Estimated by a model fitted to DFT

diamond-cubic Ge (Fd-3m), gallium substituting for germanium paired with antimony in place of one germanium atom by surrogate HSE06 → energy released by the reaction Ga_Ge(-1) + Sb_Ge(+1) → Ga_Ge–Sb_Ge(0) 0.44 eV
bulk 2H-WSe2, complex of Mo substituting for W and a single Li atom replacing W at nearest-neighbour separation by ML-HSE06 → complex binding energy for total charge -1 0.1 eV
α-Al2O3 (R-3c), Be_Al-Fe_Al pair by estimated HSE06 → binding energy evaluated at the valence band's top -0.64 eV
C (Fd-3m), Si on C's site next to interstitial vanadium (V, which isn't a vacancy) by ML-DFT-HSE06 → binding energy (positive if they attract) (Si_C(0) + vanadium_i(+1) → Si_C–vanadium_i(+1)) 0.47 eV
4H-SiC, Cl_C-Cu_i complex by surrogate HSE06 → complex binding energy, Cl_C(0) + Cu_i(-1) → Cl_C–Cu_i(-1) 1.24 eV
wurtzite GaN (P63mc), nearest-neighbour configuration of substitutional Ba on the Ga site and the Zn-on-Ga substitution by ML-HSE06 → binding energy (Fermi level at mid-gap) -0.19 eV
crystalline InGaZnO4, with Ga and Zn ordered in rows, B_In-Zn_Ga pair by ML-HSE06 → binding energy (positive if they attract) (between neutral defects) 0.42 eV
monoclinic ZrO2 (P21/c), substitutional Mo on the Zr site adjacent to an extra O atom between lattice sites by ML-HSE06 → binding energy evaluated at the conduction band's bottom -0.24 eV
monoclinic HfO2, In_Hf-Y_Hf pair by ML-estimated HSE06 → binding energy (positive if they attract) (In_Hf(+1) + Y_Hf(0) → In_Hf–Y_Hf(+1)) 0.99 eV
HfZrO4 (Pc), Ti_Zr-Zn_Zr pair, an ordered alloy by surrogate HSE06 → binding energy associated with Ti_Zr(0) + Zn_Zr(+1) → Ti_Zr–Zn_Zr(+1) 0.4 eV
α-quartz SiO2, complex of Cd substituting for Si and the Si vacancy by ML-estimated HSE06 → pair binding energy at total charge -6 -2.51 eV
hexagonal La2O3 (P-3m1), Hf_La-Se_O complex by ML-predicted HSE06 → binding energy (attraction positive) for Hf_La(+1) + Se_O(+6) → Hf_La–Se_O(+7) 0.32 eV